ML-r2SCAN+rVV10 predicts that Fr2LiAmI6 (Fm-3m) has an electron density of states mass of 3.4 m_e.

ML-r²SCAN gives Ca2Dy9Si12Ag27Pd (C2/m) a Young's modulus of 110 GPa.

ML-r²SCAN predicts that Ti3VFe4As4 (P-43m) has a size of the spin polarisation at Fermi level of 94.3 %.

ML-r²SCAN predicts that InPaSi2O8 (I-4m2) has a hole density of states mass of 4.6 m_e.